# A fitted model's guesses for materials that may not exist

When SrMnCrO6 [P312] is calculated with ML-r²SCAN+U, the E(VB) − E(VB−1) in the spin channel of the valence-band maximum is 0.109 eV.
When triclinic C10H24Cl4CuN4Te2 [P-1] is calculated with ML-r²SCAN+rVV10, the E(VB) − E(VB−1) in the spin channel of the valence-band maximum is 0.223 eV.
When monoclinic AlTaMo2O8 [P2/c] is calculated with ML-r²SCAN+U, the E(VB) − E(VB−1) in the spin channel of the valence-band maximum is 0.010 eV.
When rhombohedral Zn3Ni3MnO8 [R-3m] is calculated with ML-r²SCAN+U, the E(VB) − E(VB−1) in the spin channel of the valence-band maximum is 0.013 eV.